A fitted model's guesses for known or invented materials (not first-principles results):

Formula & Symmetry & System & Method & Remark & (+1/0) defect level above the top of the valence band [eV] \\
\hline
Ca3B2N4 & Pnnm & C on N's site & ML-HSE & further charges may be stable & 0.5 \\
Cu1 K1 S1 & Pnma & Pm(Cu) defect & ML-DD-RSH-CAM & further charges may be stable; 4f levels left out & 2.8 \\